Estimates, from a fitted model

# ML-estimated average volume per atom [Å³]; ML-estimated Debye temperature θ_D [K]; ML-estimated melting point [kelvin]
Ca3Ga2N4, 13.91 519 1732
Ca3YO, 27.2 314 1385
Cs2CoSe2, 35.2 132 1070
CsV2CuSiH3O10, 12.44 356 981
Cr4Co3As6O24, 11.51 500 1463
AsErS4, 23.1 252 1194
MnBiPd2Pb, 20.3 142 940
K3AuS2, 31.5 168 993
Gd4BF6, 15.78 296 1622
SrHf0.4Ti0.6O3, 12.63 493 2535
K2NaBiF6, 17.27 274 994
CsSr0.99Tm0.01I3, 47.9 112 925
Cu2As9P3Se9I2, 26.5 174 703
GdB2, 12.44 559 2340
Sr2Li2GaP3O12, 11.95 479 1454
KIn(WSe4)2, 28.4 141 939
Ti3Zn3Fe2N8, 10.56 534 1678
Hg5S4Cl2, 24.6 129 771
orthorhombic Na2SrSbP2O9 (Pnma), 12.93 447 1385
TaCu3Te2.4Se1.6, 24.3 212 1263
Ca0.26Sr0.74MnO3, 11.25 543 1799
ScNi3, 12.80 415 1565
AlP3H9N3, 11.91 336 442
CsYS2O6, 17.22 270 1066
ZrAlMo, 17.73 368 1874
NdRbCdTe3, 36.5 144 1272
MgGeCu, 16.48 364 1063
V3P, 12.65 546 2034
K2EuGeS5, 26.1 210 1143
Ni0.46Co0.54Fe2O4, 10.45 529 1665
LiBe2Ga3O7, 9.63 597 1701
CrNO4, 11.86 415 896